Estimates for ideal, clean interfaces

surrogate r2SCAN+rVV10 run on LaBi(100) (Fm-3m)/Ge(110) (Fd-3m) junction (remark: this method failed a lab check: work of separation) finished: ideal work of separation = 1.2 J m⁻²
surrogate r2SCAN+rVV10 run on AlGaAs2(112) (P-4m2) [zincblende (110)]/La2TiO5(100) (Pnma) junction finished: ideal work of separation = 1.89 J m⁻²
surrogate r2SCAN+rVV10 run on ThNi2(10-11) (P6/mmm)/Ta3Al2C(100) (P4_132) junction finished: ideal work of separation = 3.9 J m⁻²
surrogate r2SCAN+rVV10 run on NiSi2(110) (Fm-3m)/SrRuO3(100) (Pnma) junction finished: ideal work of separation = 2.84 J m⁻²
surrogate r2SCAN+rVV10 run on Co(111) (Fm-3m)/Ti3O(0001) (P-31c) junction finished: ideal work of separation = 5.32 J m⁻²
surrogate r2SCAN+rVV10 run on Fd-3m NdMg2(111) on P63mc GaN(0001)A (remark: this method failed a lab check: work of separation) finished: ideal work of separation = 3.72 J m⁻²
surrogate r2SCAN+rVV10 run on TiRe(100) (Pm-3m)/KLaS2(10-11) (R-3m) junction (remark: this method failed a lab check: work of separation) finished: ideal work of separation = 1.55 J m⁻²
surrogate r2SCAN+rVV10 run on I-4 Cu2ZnGeTe4(100) on Pnnm FeAs2(101) finished: ideal work of separation = 0.95 J m⁻²